Values estimated by a neural network for real and hypothetical materials:

With ML-DFT-r2SCAN, we obtain for orthorhombic KYZrMoO7 [Pbcm, No. 57] a static dielectric constant of 21.0.

With ML-r2SCAN and r2SCAN+rVV10, we obtain for cubic cesium hydride [Pm-3m, No. 221] a static dielectric constant of 9.6.

With ML-r2SCAN+U and HSE06, we obtain for monoclinic InVF6 [C2/m, No. 12] a static dielectric constant of 6.14.

Calculations on Li4FeAlO6 [C2] with ML-r2SCAN+U, with HSE06's ε∞ yield a static dielectric constant of 15.2.

Calculations on orthorhombic Cs2Hg2TeS2 [Amm2, No. 38] with ML-r2SCAN and r2SCAN+rVV10 yield a static dielectric constant of 9.6.

With ML-DFT-r2SCAN, we obtain for rhombohedral NaScTe2 [R-3m, No. 166] a static dielectric constant of 16.5.

Calculations on orthorhombic ThMo2O6 [Pnma, No. 62] with ML-r2SCAN+U, with PBEsol+U's ε∞ yield a static dielectric constant of 26.1.

With ML-r2SCAN+U, with HSE06's ε∞, we obtain for rhombohedral Ba2Co9O14 [R-3, No. 148] a static dielectric constant of 13.0.

With ML-r2SCAN and r2SCAN+rVV10, we obtain for monoclinic Ag2CdGeSe2S2 [C2, No. 5] a static dielectric constant of 10.6.

Calculations on tetragonal TiAlSbO6 [P42nm, No. 102] with ML-DFT-r2SCAN yield a static dielectric constant of 19.5.

With ML-r2SCAN+U, with HSE06's ε∞, we obtain for monoclinic BaV3Ga2FeNiO14 [C2/m, No. 12] a static dielectric constant of 12.4.

With ML-PBEsol+U, we obtain for triclinic Sm2BeRhO6 [P-1, No. 2] a static dielectric constant of 22.2.

Calculations on orthorhombic TiGe7O16 [Immm, No. 71] with ML-DFT-HSE06 yield a static dielectric constant of 17.6.

With ML-DFT-r2SCAN, we obtain for tetragonal NaBeAsO4 [I-4, No. 82] a static dielectric constant of 5.91.

With ML-r2SCAN+rVV10, we obtain for tetragonal Cr2MgSiTe4 [I-42m, No. 121] a static dielectric constant of 11.7.

Calculations on monoclinic KVZnW3O12 [Cc, No. 9] with ML-DFT-r2SCAN yield a static dielectric constant of 23.9.